Estimated by a model fitted to DFT

[surrogate DFT-HSE06] HZO (HfZrO4) (space group Pc, #7), W_Zr-Ta_Hf, an ordered alloy (remark: shallow levels aren't counted): (-/3-) charge transition level above the VBM = 4.98 eV
[ML-DFT-HSE06] α-alumina (space group R-3c, #167), Co_i-V_O (remark: shallow levels aren't counted): (+/0) charge transition level above the VBM = 6.19 eV
[ML-DFT-HSE06] low quartz (silica), K_i-Cr_i (remark: shallow levels aren't counted): (0/-) charge transition level above the VBM = 6.81 eV
[estimated DFT-HSE06] cuprous oxide (Cu2O) (space group Pn-3m, #224), V_O-N_O (remark: shallow levels aren't counted): (0/-) charge transition level above the VBM = 0.7 eV
[surrogate DFT-HSE06] monoclinic zirconia (space group P2_1/c, #14), Cl_i-W_Zr (remark: shallow levels aren't counted): (0/-) charge transition level above the VBM = 3.78 eV
[ML-estimated DFT-HSE06] 3C-silicon carbide (space group F-43m, #216), O_Si-B_Si (remark: shallow levels aren't counted): (+/0) charge transition level above the VBM = 1.29 eV
[surrogate DFT-HSE06] zinc-blende gallium arsenide (space group F-43m, #216), Zn_Ga-Na_Ga (remark: shallow levels aren't counted): (-/2-) charge transition level above the VBM = 0.41 eV
[estimated DFT-HSE06] boron nitride (BN) (space group F-43m, #216), F_i-Li_B (remark: shallow levels aren't counted): (-/2-) charge transition level above the VBM = 3.01 eV
[ML-estimated DFT-HSE06] ceria (CeO2), La_Ce-Hf_Ce (remark: shallow levels aren't counted): (0/-) charge transition level above the VBM = 0.92 eV
[ML-DFT-HSE06] B4 zinc oxide, Ge_Zn-F_O (remark: shallow levels aren't counted): (3+/+) charge transition level above the VBM = 1.52 eV
[surrogate DFT-HSE06] hafnon (hafnium silicate), H_i-Lu_Si (remark: shallow levels aren't counted): (2+/+) charge transition level above the VBM = 0.34 eV
[ML-DFT-HSE06] alpha-quartz GeO2 (space group P3121), Mg on Ge's site next to P on Ge's site (remark: shallow levels aren't counted): (0/-) charge transition level above the VBM = 2.37 eV
[ML-DFT-HSE06] beta-gallium oxide (space group C2/m, #12), O_i-Cr_i (remark: shallow levels aren't counted): (0/-) charge transition level above the VBM = 3.68 eV
[surrogate DFT-HSE06] IGZO (InGaZnO4) (space group P2/m, #10), Si_O-Cd_Zn, an ordered alloy (remark: shallow levels aren't counted): (2+/+) charge transition level above the VBM = 1.95 eV
[ML-estimated DFT-HSE06] diamond cubic Si (space group Fd-3m), Sn on Si's site next to interstitial vanadium (V, which isn't a vacancy) (remark: shallow levels aren't counted): (2+/+) charge transition level above the VBM = 0.4 eV
[ML-estimated DFT-HSE06] ferroelectric orthorhombic hafnium oxide, Ni_Hf-Na_Hf (remark: shallow levels aren't counted): (3-/4-) charge transition level above the VBM = 2.25 eV